Properties predicted by machine learning for possibly hypothetical materials (not calculations)

Within ML-DFT (r2SCAN), tetragonal Rh3CuSr2O8 (space group I4mm) (remark: without LO-TO splitting) is found to have a top zone-centre optical mode of 647 1/cm.
Within ML-DFT (r2SCAN), tetragonal Ag4AlGeTeSe4S (space group I-4) (remark: without LO-TO splitting) is found to have a top zone-centre optical mode of 370 1/cm.
Within ML-r2SCAN+rVV10, rhombohedral Bi3Cd3Y (space group R-3) (remark: without LO-TO splitting) is found to have a top zone-centre optical mode of 152 1/cm.
Within ML-DFT (r2SCAN), monoclinic CrBaF6 (space group Cc) (remark: without LO-TO splitting) is found to have a top zone-centre optical mode of 658 1/cm.
Within ML-r2SCAN+rVV10, orthorhombic SnAg2Te2S (space group Cmc2_1) (remark: without LO-TO splitting) is found to have a top zone-centre optical mode of 293 1/cm.
monoclinic Ba2NiB2O6 (space group C2/m) was studied in ML-r2SCAN+U (remark: without LO-TO splitting), where its top zone-centre optical mode equals 1251 1/cm.
triclinic Sn10H8MnN6O4S2 (space group P-1) was studied in ML-r2SCAN+rVV10 (remark: without LO-TO splitting), where its top zone-centre optical mode equals 3254 1/cm.
Within ML-r2SCANh, triclinic ZrY7Si8O28 (space group P1) (remark: without LO-TO splitting) is found to have a top zone-centre optical mode of 1083 1/cm.
CoFe(PO4)2 (space group P1) was studied in ML-r2SCAN+U (remark: without LO-TO splitting), where its top zone-centre optical mode equals 1148 1/cm.
trigonal Ra2Ba3As2O13 (space group P-31m) was studied in ML-DFT (r2SCAN) (remark: without LO-TO splitting), where its top zone-centre optical mode equals 848 1/cm.
Within ML-DFT (r2SCAN), cubic Cr4TiMnS8 (space group F-43m) (remark: without LO-TO splitting) is found to have a top zone-centre optical mode of 380 1/cm.
Within ML-r2SCAN+rVV10, monoclinic Ca3K2CsBr9 (space group C2/m) (remark: without LO-TO splitting) is found to have a top zone-centre optical mode of 226 1/cm.
MgZn2BeTe4 (space group I-4) was studied in ML-r2SCANh (remark: without LO-TO splitting), where its top zone-centre optical mode equals 416 1/cm.
X1-Tm2SiO5 was studied in ML-DFT (r2SCAN) (remark: without LO-TO splitting), where its top zone-centre optical mode equals 1029 1/cm.
Within ML-DFT (r2SCAN), Na3AlZn4SnP6 (space group Ama2) (remark: without LO-TO splitting) is found to have a top zone-centre optical mode of 398 1/cm.
BiCu2AlS4 (space group P21/c) was studied in ML-hybrid DFT (HSE06) (remark: without LO-TO splitting), where its top zone-centre optical mode equals 464 1/cm.
Within ML-PBEsol+U, rhombohedral FeLaO3 (space group R-3c) (remark: without LO-TO splitting) is found to have a top zone-centre optical mode of 669 1/cm.
Within ML-PBEsol+U, rhombohedral RhRaBa3O6 (space group R-3c) (remark: without LO-TO splitting) is found to have a top zone-centre optical mode of 529 1/cm.
triclinic Mn2GeO4CN2 (space group P-1) was studied in ML-DFT (r2SCAN) (remark: without LO-TO splitting), where its top zone-centre optical mode equals 2028 1/cm.
SeP2O7 (space group C2/c) was studied in ML-r2SCAN+U (remark: without LO-TO splitting), where its top zone-centre optical mode equals 1293 1/cm.
tetragonal Sr5PoSe4 (space group I4/m) was studied in ML-r2SCAN+rVV10 (remark: without LO-TO splitting), where its top zone-centre optical mode equals 162 1/cm.
Zn3Lu2Ge4O14 (space group P31c) was studied in ML-DFT (r2SCAN) (remark: without LO-TO splitting), where its top zone-centre optical mode equals 830 1/cm.
Within ML-DFT (r2SCAN), orthorhombic Ba2BN2F (space group Pnma) (remark: without LO-TO splitting) is found to have a top zone-centre optical mode of 1734 1/cm.
monoclinic MoTl2O6 (space group C2/c) was studied in ML-hybrid DFT (HSE06) (remark: without LO-TO splitting), where its top zone-centre optical mode equals 872 1/cm.